Estimates, from a fitted model

# ML-estimated band gap [electron-volts]; ML-estimated highest phonon frequency [cm⁻¹]; ML-estimated bulk modulus [GPa]
Cs0.1Rb1.9PtCl6, 2.13 344 14.0
Cu$_{2}$Cr$_{2}$GeS$_{6}$, 1.32 424 71
YSc$_{2}$CoO$_{6}$, 2.46 700 185
In$_{0.13}$Ga$_{1.87}$HgSe$_{4}$, 1.91 267 39.9
NaBiSe$_{4}$, 1.25 239 26.6
Rb$_{2}$TaNiAs$_{4}$, 0.75 336 27.2
BeBi2S4 (Fd-3m), 1.28 532 40.3
Y$_{1.7}$In$_{0.3}$O$_{3}$, 5.03 629 149